Q: What does ML-HSE06 give for C4H10Cl4HfTe2 (P21, #4)?
A: The predicted bandgap is 3.40 eV.

Task: estimate the ML-r2SCAN result for LiTh2Ni6Al7Zn2 (Cmmm, #65).
Answer: electrical resistivity at 300 K 19.2 μΩ cm

Q: What does ML-r2SCAN give for cubic Be3N2 (evaluated at temperature T = 300 K)?
A: The isotopically pure lattice thermal conductivity is 44 W/m-K.

Q: What does ML-r2SCAN give for Ca4C3N (Pm-3m, #221)?
A: The electrical resistivity at 300 K is 62 μΩ cm.

Task: estimate the ML-r²SCAN+U result for Sr15NbP6IO8 (P2, #3).
Answer: shear modulus G 32.1 GPa

Task: estimate the ML-r2SCAN result for the dilute limit of Sn doping in Fe (Im-3m, #229).
Answer: solution energy referenced to the solute's elemental chemical potential 0.87 eV

Q: What does ML-r²SCAN+rVV10 give for the TiSi2(010) (C54 structure)–Nb(110) interface (remark: this method failed a lab check)?
A: The ideal work of separation is 4.09 J/m².

Q: What does ML-r2SCAN give for amorphous Al2O3-SiO2-MgO (29.8 mol% MgO and 24.2 mol% Al2O3, balance SiO2) (remark: a learned potential made the glass)?
A: The formation energy is -3.00 eV per atom.